Output of a DFT surrogate (not first-principles results)

Formula	Symmetry	Theory	Result
ordered W$_{0.5}$Mo$_{0.5}$O$_3$	P2$_1$/c	ML-r2SCAN	high-frequency relative permittivity 6.0
TaCaKO$_4$	P$\bar{1}$	ML-r2SCAN	r2SCAN high-frequency relative permittivity 2.9
BeZnSeS	R3m	ML-r2SCAN	high-frequency relative permittivity 5.6
GaCd$_2$AgS$_4$	I$\bar{4}$2m	ML-r2SCAN	r2SCAN high-frequency relative permittivity 5.8
LiCuBaF6	P42nm	ML-PBEsol+U	high-frequency relative permittivity 3.0
AgZn2TlS4	I-42m	ML-r2SCAN	high-frequency relative permittivity 7.1
HNa8O7Sc	P21, no. 4	ML-r²SCANh	high-frequency relative permittivity 2.5
LiGeON	Pca2$_1$	ML-r2SCAN	high-frequency relative permittivity 3.7
Sr$_2$GeSe$_5$	Cm	ML-HSE06	high-frequency relative permittivity 6.1
MnVCo2Bi2O10	Pbam	ML-r2SCAN	r2SCAN high-frequency relative permittivity 6.4
NiGeO3	R-3	ML-HSE06	high-frequency relative permittivity 4.1
Pt16Sn15S17	R3	ML-r2SCAN	r2SCAN high-frequency relative permittivity 19